Estimated by a model fitted to DFT

Compound	Theory	Remark	Work of separation [J/m²]
iron rhodium (100) grown on CZTS(100)	ML-predicted r2SCAN+rVV10	this method failed a lab check: work of separation	2.51
Fm-3m LaSb(100) on Fm-3m SrS(100)	ML-predicted r2SCAN+rVV10	this method failed a lab check: work of separation	0.39